ML estimates:

With an ML model of a dielectric-dependent hybrid + SOC, we obtain for KTaO3/LaAl0.75Sc0.25O3 on NdGaO3(001) (remark: this method failed a lab check) a hole barrier from the first layer into the second of -0.24 eV.
With an ML model of a dielectric-dependent hybrid + SOC, we obtain for Ba0.5Sr0.5TiO3/La0.5Bi0.5ScO3 on CaZr0.75Ti0.25O3(001) (remark: this method failed a lab check) a hole barrier from the first layer into the second of -0.65 eV.